{"formula": "InGaAs (50% In)/AlAsSb (87.5% Sb) heterojunction (substrate: GaSb(001))", "xc": "ML-HSE06+SOC", "remark": "this method failed a lab check", "conduction-band offset (AlAs₀.₁₂₅Sb₀.₈₇₅ minus In₀.₅Ga₀.₅As) [eV]": 1.26}
{"formula": "InGaSb (6.25% In)/In₀.₄₃₇₅Ga₀.₅₆₂₅As₀.₈₁₂₅P₀.₁₈₇₅ heterojunction (substrate: In₀.₈₇₅Al₀.₁₂₅As(001))", "xc": "ML-HSE06+SOC", "remark": "this method failed a lab check", "conduction-band offset (In₀.₄₃₇₅Ga₀.₅₆₂₅As₀.₈₁₂₅P₀.₁₈₇₅ minus In₀.₀₆₂₅Ga₀.₉₃₇₅Sb) [eV]": -0.70}
{"formula": "GaAsSb (56.25% Sb)/InGaSb (25% In) heterojunction (substrate: InAs₀.₆₈₇₅Sb₀.₃₁₂₅(001))", "xc": "ML-HSE06+SOC", "remark": "this method failed a lab check", "conduction-band offset (In₀.₂₅Ga₀.₇₅Sb minus GaAs₀.₄₃₇₅Sb₀.₅₆₂₅) [eV]": 0.34}
{"formula": "InSb/AlAsSb (43.75% Sb) heterojunction (substrate: In₀.₆₈₇₅Ga₀.₃₁₂₅P(001))", "xc": "ML-HSE06+SOC", "remark": "this method failed a lab check", "conduction-band offset (AlAs₀.₅₆₂₅Sb₀.₄₃₇₅ minus InSb) [eV]": 0.49}
{"formula": "GaAsP (43.75% P)/AlGaAs (6.25% Al) heterojunction (substrate: In₀.₁₈₇₅Ga₀.₈₁₂₅As(001))", "xc": "ML-HSE06+SOC", "remark": "this method failed a lab check", "conduction-band offset (Al₀.₀₆₂₅Ga₀.₉₃₇₅As minus GaAs₀.₅₆₂₅P₀.₄₃₇₅) [eV]": -0.21}
{"formula": "AlAsSb (25% Sb)/In₀.₅₆₂₅Al₀.₄₃₇₅As₀.₄₃₇₅Sb₀.₅₆₂₅ heterojunction (substrate: GaSb(001))", "xc": "ML-HSE06+SOC", "remark": "this method failed a lab check", "conduction-band offset (In₀.₅₆₂₅Al₀.₄₃₇₅As₀.₄₃₇₅Sb₀.₅₆₂₅ minus AlAs₀.₇₅Sb₀.₂₅) [eV]": 0.00}
{"formula": "In₀.₈₇₅Ga₀.₁₂₅As₀.₈₁₂₅P₀.₁₈₇₅/In₀.₁₂₅Al₀.₆₈₇₅Ga₀.₁₈₇₅As₀.₈₇₅P₀.₁₂₅ heterojunction (substrate: GaAs(001))", "xc": "ML-HSE06+SOC", "remark": "this method failed a lab check", "conduction-band offset (In₀.₁₂₅Al₀.₆₈₇₅Ga₀.₁₈₇₅As₀.₈₇₅P₀.₁₂₅ minus In₀.₈₇₅Ga₀.₁₂₅As₀.₈₁₂₅P₀.₁₈₇₅) [eV]": 0.76}
{"formula": "AlPSb (75% Sb)/In₀.₁₈₇₅Al₀.₁₈₇₅Ga₀.₆₂₅As₀.₄₃₇₅P₀.₅₆₂₅ heterojunction (substrate: InP(001))", "xc": "ML-HSE06+SOC", "remark": "this method failed a lab check", "conduction-band offset (In₀.₁₈₇₅Al₀.₁₈₇₅Ga₀.₆₂₅As₀.₄₃₇₅P₀.₅₆₂₅ minus AlP₀.₂₅Sb₀.₇₅) [eV]": -0.24}
{"formula": "In₀.₅Al₀.₁₈₇₅Ga₀.₃₁₂₅As₀.₃₇₅P₀.₆₂₅/In₀.₂₅Al₀.₅₆₂₅Ga₀.₁₈₇₅As heterojunction (substrate: GaSb(001))", "xc": "ML-HSE06+SOC", "remark": "this method failed a lab check", "conduction-band offset (In₀.₂₅Al₀.₅₆₂₅Ga₀.₁₈₇₅As minus In₀.₅Al₀.₁₈₇₅Ga₀.₃₁₂₅As₀.₃₇₅P₀.₆₂₅) [eV]": 0.19}
{"formula": "AlSb/InP on InAs(001)", "xc": "ML-HSE06+SOC", "remark": "this method failed a lab check", "conduction-band offset (InP minus AlSb) [eV]": -0.93}
{"formula": "GaAsSb (68.75% Sb)/GaAsSb (81.25% Sb) heterojunction (substrate: In₀.₇₅Al₀.₂₅As(001))", "xc": "ML-HSE06+SOC", "remark": "this method failed a lab check", "conduction-band offset (GaAs₀.₁₈₇₅Sb₀.₈₁₂₅ minus GaAs₀.₃₁₂₅Sb₀.₆₈₇₅) [eV]": 0.11}
{"formula": "GaP/Al₀.₄₃₇₅Ga₀.₅₆₂₅As₀.₅P₀.₅ heterojunction (substrate: GaAs(001))", "xc": "ML-HSE06+SOC", "remark": "this method failed a lab check", "conduction-band offset (Al₀.₄₃₇₅Ga₀.₅₆₂₅As₀.₅P₀.₅ minus GaP) [eV]": 0.12}
{"formula": "GaAs/Al₀.₉₃₇₅Ga₀.₀₆₂₅As₀.₆₂₅Sb₀.₃₇₅ heterojunction (substrate: GaP(001))", "xc": "ML-HSE06+SOC", "remark": "this method failed a lab check", "conduction-band offset (Al₀.₉₃₇₅Ga₀.₀₆₂₅As₀.₆₂₅Sb₀.₃₇₅ minus GaAs) [eV]": -0.52}
{"formula": "Ge/AlAs0.625Sb0.375 on Ge(110)", "xc": "ML-HSE06+SOC", "remark": "this method failed a lab check", "conduction-band offset (AlAs₀.₆₂₅Sb₀.₃₇₅ minus Ge) [eV]": -0.23}
{"formula": "GaAs/InAlAs (56.25% In) heterojunction (substrate: AlAs₀.₈₇₅Sb₀.₁₂₅(001))", "xc": "ML-HSE06+SOC", "remark": "this method failed a lab check", "conduction-band offset (In₀.₅₆₂₅Al₀.₄₃₇₅As minus GaAs) [eV]": 0.08}
{"formula": "In₀.₁₈₇₅Al₀.₀₆₂₅Ga₀.₇₅N/MgZnO (37.5% Mg) heterojunction (substrate: Cd₀.₂₄Zn₀.₇₆O(101̄0))", "xc": "ML-HSE06+SOC", "remark": "this method failed a lab check", "conduction-band offset (Mg₀.₃₇₅Zn₀.₆₂₅O minus In₀.₁₈₇₅Al₀.₀₆₂₅Ga₀.₇₅N) [eV]": 0.53}
{"formula": "AlGaP (6.25% Al)/AlP heterojunction (substrate: Ge(110))", "xc": "ML-HSE06+SOC", "remark": "this method failed a lab check", "conduction-band offset (AlP minus Al₀.₀₆₂₅Ga₀.₉₃₇₅P) [eV]": -0.30}
{"formula": "In₀.₇₅Al₀.₀₆₂₅Ga₀.₁₈₇₅As/In₀.₅Al₀.₄₃₇₅Ga₀.₀₆₂₅As₀.₈₇₅Sb₀.₁₂₅ heterojunction (substrate: InAs(001))", "xc": "ML-HSE06+SOC", "remark": "this method failed a lab check", "conduction-band offset (In₀.₅Al₀.₄₃₇₅Ga₀.₀₆₂₅As₀.₈₇₅Sb₀.₁₂₅ minus In₀.₇₅Al₀.₀₆₂₅Ga₀.₁₈₇₅As) [eV]": 0.45}
{"formula": "ZnTe/Zn0.75Mg0.25S0.5Se0.5 on MgS0.6875Se0.3125(110)", "xc": "ML-HSE06+SOC", "remark": "this method failed a lab check", "conduction-band offset (Zn₀.₇₅Mg₀.₂₅S₀.₅Se₀.₅ minus ZnTe) [eV]": -0.69}
{"formula": "SiGe (65.625% Ge)/SiGe (50% Ge) heterojunction (substrate: Sn(001))", "xc": "ML-HSE06+SOC", "remark": "this method failed a lab check", "conduction-band offset (Si₀.₅Ge₀.₅ minus Si₀.₃₄₃₇₅Ge₀.₆₅₆₂₅) [eV]": -0.09}
{"formula": "In0.5625Ga0.4375P/AlAs0.3125P0.6875 on GaAs(001)", "xc": "ML-HSE06+SOC", "remark": "this method failed a lab check", "conduction-band offset (AlAs₀.₃₁₂₅P₀.₆₈₇₅ minus In₀.₅₆₂₅Ga₀.₄₃₇₅P) [eV]": -0.29}
{"formula": "GaSb/InAlSb (25% In) heterojunction (substrate: In₀.₇₅Ga₀.₂₅As(001))", "xc": "ML-HSE06+SOC", "remark": "this method failed a lab check", "conduction-band offset (In₀.₂₅Al₀.₇₅Sb minus GaSb) [eV]": 0.08}
{"formula": "AlGaAs (81.25% Al)/Al₀.₆₈₇₅Ga₀.₃₁₂₅As₀.₈₇₅P₀.₁₂₅ heterojunction (substrate: GaAs(001))", "xc": "ML-HSE06+SOC", "remark": "this method failed a lab check", "conduction-band offset (Al₀.₆₈₇₅Ga₀.₃₁₂₅As₀.₈₇₅P₀.₁₂₅ minus Al₀.₈₁₂₅Ga₀.₁₈₇₅As) [eV]": 0.01}
{"formula": "In₀.₇₅Al₀.₁₈₇₅Ga₀.₀₆₂₅As₀.₇₅Sb₀.₂₅/Al₀.₆₂₅Ga₀.₃₇₅As₀.₁₂₅Sb₀.₈₇₅ heterojunction (substrate: InAs(001))", "xc": "ML-HSE06+SOC", "remark": "this method failed a lab check", "conduction-band offset (Al₀.₆₂₅Ga₀.₃₇₅As₀.₁₂₅Sb₀.₈₇₅ minus In₀.₇₅Al₀.₁₈₇₅Ga₀.₀₆₂₅As₀.₇₅Sb₀.₂₅) [eV]": 1.05}